Values estimated by a neural network for known or invented materials (not first-principles results):

ML-DFT-HSE06 run on Ga2LaO6Y in R3, No. 146, (10-11)-oriented surface, from the bulk band edges finished: ionization energy = 6.86 eV